Q: What does ML-HSE06 + spin-orbit coupling give for the junction between In₀.₈₇₅Ga₀.₁₂₅P and AlP₀.₅₆₂₅Sb₀.₄₃₇₅, strained to Zn₀.₆₂₅Cd₀.₃₇₅Se (001) (remark: this method failed a lab check)?
A: The VBO (In₀.₈₇₅Ga₀.₁₂₅P − AlP₀.₅₆₂₅Sb₀.₄₃₇₅) is -0.3 eV.

Q: What does ML-r2SCAN+rVV10 give for hafnium diselenide monolayer on a nickel monoaluminide (110) electrode?
A: The unrelaxed separation energy per unit area is 0.5 J m⁻².

Task: estimate the ML-r2SCAN+rVV10 result for Cs3Ag3Sb2 in R-3m.
Answer: effective mass of electrons 0.4 m_0

Q: What does ML-r2SCAN+rVV10 give for ScTlTe₂ in R3̄m?
A: The mh* is 0.20 m_0.

Task: estimate the ML-r²SCAN result for the dysprosium/c-BN(001) interface.
Answer: energy per unit interface area 0.9 J m⁻²

Task: estimate the ML-r²SCAN result for SrAu2 in Cmce.
Answer: ρ(300 K) 17 micro-ohm cm

Task: estimate the ML-r2SCAN with HSE06 band edges result for a Ga-on-Ti substitution (Ga_Ti) in TiO₂ (titanium(IV) oxide) in P4₂/mnm (remark: further charges may be stable).
Answer: acceptor level (0/-1) above Ev 0.3 eV

Q: What does ML-r2SCAN+rVV10 give for copper(111) on a lanthanum oxyorthosilicate (1̄01) substrate (remark: this method failed a lab check)?
A: The W_sep is 0.9 J m⁻².